Estimates for ideal, clean interfaces

ML-r2SCAN+rVV10 run on Mo₃Ge(100)/TaO₂(100) finished: work of interfacial separation = 2.49 J m⁻²
ML-r2SCAN+rVV10 run on LiPd(0001)/GdVO₄(100) (remark: this method failed a lab check: work of separation) finished: work of interfacial separation = 1.99 J m⁻²